Surrogate-model predictions

1. cubic BAs (F-43m), C on B's site next to interstitial H: estimated HSE06 binding energy (isolated defects minus complex) for C_B^+ + H_i^- ⇌ (C_B-H_i)^0 1.64 eV